Within ML-DFT-r2SCAN, an amorphous SiO2/HfO2 gate stack with 75% Mg–25% Mo oxide dipole layer (remark: a learned potential made the glass; this method failed a lab check; the HfO2 is largely crystalline) is found to have a threshold voltage shift ΔVth of -0.279 V.

Within ML-r2SCAN+rVV10, the Ga(010)/1L GeS contact is found to have an energy per unit area to separate the interface into unrelaxed slabs of 1.12 J m⁻².

Nb3CrB4 (Pmm2, no. 25) was studied in ML-DFT-r2SCAN, where its bulk modulus equals 272 GPa.

the Al0.5Ga0.5As0.5Sb0.5/In0.5Al0.0625Ga0.4375As heterojunction on In0.5625Ga0.4375As(001) was studied in ML-HSE06+SOC (remark: this method failed a lab check), where its CBO (In0.5Al0.0625Ga0.4375As relative to Al0.5Ga0.5As0.5Sb0.5) equals -0.88 eV.

Ta6Sr7O21 (Cmmm, no. 65) was studied in ML-DFT-r2SCAN, where its ωp equals 2.65 eV.

a (010)-oriented P2Te3 surface (P2_1/c, no. 14) was studied in ML-r2SCAN+rVV10, where its ionization potential (IP) equals 4.98 eV.

Pd9Hf3K2As3Ge4 (P-6, no. 174) was studied in ML-r2SCAN+rVV10, where its modulus of elasticity in shear equals 38.0 GPa.

Within ML-DFT-r2SCAN, Tb2O2Se (P-3m1) (at 300 K) is found to have a lattice thermal conductivity κl in the absence of isotopic disorder of 15.7 W m⁻¹ K⁻¹.

Within ML-DFT-r2SCAN, SnMgK2Te4 (I-42m, no. 121) is found to have an ε∞ (r2SCAN) of 6.21.

Within ML-DFT-r2SCAN, a (201)-oriented Nb3P surface (Pnma, no. 62) is found to have an E_surf of 2.34 J m⁻².

Al(Zn) in ordered Mg0.25Cd0.25Zn0.5Te (I-42m, no. 121) was studied in ML-r2SCAN+rVV10 with HSE06 band edges (remark: further charges may be stable), where its (0/1+) level relative to the valence band maximum equals 2.24 eV.

Within ML-DFT-HSE06, a (201)-oriented Ni3Co2O8 surface (C2/m, no. 12) (from the bulk band edges) is found to have an ionization potential (IP) of 7.52 eV.